We used a machine-learned model to estimate what the named method would give for every value below; these are not calculations or measurements. Some random noise has been added.

For ζ-Fe2N-structured V$_{2}$C(111) coated with Sr(111), with 10.5 atoms of O per square nanometre at the boundary (remark: not checked against measurements), surrogate r²SCAN gives the film-substrate work of separation (including relaxation, with the impurity remaining on the surface where it is more stable) as 1.7 J m-2.
We report the surrogate r²SCAN relaxed work of adhesion for Pd(111) on tungsten carbide-structured MoC(10-10) with 1/2 ML of H between them (remark: not checked against measurements) as 2.1 J m-2.
Note that the surrogate r²SCAN+rVV10 work of separation (relaxed separated slabs minus the joined interface, per unit area, with the impurity on its preferred side) for MnP-structured NiGe(011) coated with Au(111), with S at a coverage of 0.60 ML at the boundary (remark: this method has passed no lab check, and failed one on pairs that react) is about 0.6 J m-2.
[surrogate r²SCAN] The relaxed work of separation (impurity left on the energetically preferred surface) for the W(110)/rock salt-structured TiC(001) junction incorporating S at 0.58 monolayer coverage (remark: not checked against measurements) is 0.4 J m-2.
The relaxed interfacial work of separation obtained with surrogate r²SCAN+rVV10 for the CoAl(110)/WSi-terminated W5Si3-structured W$_{5}$Si$_{3}$(110) stack with 6.7e14 Cr atoms per square centimetre between the layers (remark: this method has passed no lab check, and failed one on pairs that react) is 4.2 J m-2.
Within the surrogate r²SCAN+rVV10 approximation, the work of separation for Sb(0001) on MnP-structured NiSi(111) with 8.8 atoms of B per square nanometre where the two meet (remark: this method has passed no lab check, and failed one on pairs that react) takes the value 0.9 J m-2.
For the Ir(111)/antifluorite-structured Na$_{2}$O(111) boundary decorated with 7.7 Ti atoms per square nanometre (remark: this method failed a lab check: a work of adhesion's change between two substrates), the film-substrate work of separation (including relaxation, with the impurity remaining on the surface where it is more stable) expected from surrogate r²SCAN+rVV10 is 1.8 J m-2.
The surrogate r²SCAN work of separation after relaxation for CoAl(110) on rhombohedral MoB2-structured MoB$_{2}$(10-14) with an amount of H equivalent to 1/3 ML where the two meet (remark: not checked against measurements) is 2.2 J m-2.
The predicted film-substrate work of separation (including relaxation, with the impurity remaining on the surface where it is more stable) for Ru(0001) in contact with rock salt-structured SrO(001) across an interface containing 11.9 atoms of N per square nanometre (remark: this method failed a lab check: a work of adhesion's change between two substrates), using surrogate r²SCAN+rVV10, is 0.82 J m-2.
Using surrogate r²SCAN, we find that the work of separation for anti-CdI2-structured Ta$_{2}$C(01-12) coated with Zn(0001), with N at a dose of 2.2e14 cm^-2 at the boundary (remark: not checked against measurements) is 2.27 J m-2.
Question: For In(101) deposited over 1.3e15 H atoms per square centimetre on Ta-terminated TaN(0001) (tungsten carbide type) (remark: this method has passed no lab check, and failed one on pairs that react), what is the relaxed work of separation (cost per unit area of detaching the film, with the impurity on the more favourable face) in surrogate r²SCAN+rVV10? Answer: 0.77 J m-2.
System: the Ag(111)-on-Mo-terminated A15-structured Mo$_{3}$Si(001) interface carrying F at a coverage of 2/3 ML (remark: not checked against measurements); functional: surrogate r²SCAN; separation energy per unit area (after relaxation, impurity kept on the side that minimizes the energy): about 0.1 J m-2.
